Wherever a method is named below, the value is a machine-learned estimate of what it would give, not a calculation or measurement. Some random noise has been added.

In the surrogate r2SCAN description of Ni (111) on Bi2O3 (-101) (bismite type) with N at a dose of 8.3e14 cm^-2 between them (remark: not checked against measurements), the film-substrate work of separation (including relaxation, with the impurity remaining on the surface where it is more stable) is about 0.6 J m⁻².
The surrogate r²SCAN+rVV10 result for the interfacial work of separation of the Ca (001)/ScB2 (10-11) (aluminium diboride type) junction incorporating a sheet density of 8.8e14 P atoms per cm² (remark: this method has passed no lab check, and failed one on pairs that react) is 0.9 J m⁻².
The surrogate r²SCAN+rVV10 result for the relaxed separation energy per unit area of Au (001) in contact with IrO2 (110) (rutile type) across an interface containing N at 1/4 monolayer coverage (remark: this method has passed no lab check, and failed one on pairs that react) is 1.26 J m⁻².
What does surrogate r2SCAN give for the relaxed work of separation (impurity left on the energetically preferred surface) of Sn (100) in contact with SnO2 (101) (rutile type) across an interface containing Cr at 0.58 monolayer coverage (remark: not checked against measurements)? 0.7 J m⁻².
Surrogate r²SCAN+rVV10 predicts the relaxed film-substrate work of separation for an interface holding H at an areal density of 6.9 nm^-2 between RuAl (110) and TaB (111) (CrB type) (remark: this method has passed no lab check, and failed one on pairs that react) to be 3.4 J m⁻².
Surrogate r²SCAN+rVV10 puts the relaxed adhesion energy (work per area to split the interface, minimized over which surface keeps the impurity) for the Cr (110)/YSi (111) (CrB type) stack with 12.8 atoms/nm² of B between the layers (remark: this method has passed no lab check, and failed one on pairs that react) at 2.9 J m⁻².
Method: surrogate r²SCAN+rVV10; property: work of separation (relaxed, with the impurity staying on whichever surface gives the lower energy); structure: the Fe (110)-on-NiGe (011) (MnP type) interface carrying 0.42 ML of C (remark: this method has passed no lab check, and failed one on pairs that react); value: about 2.67 J m⁻².
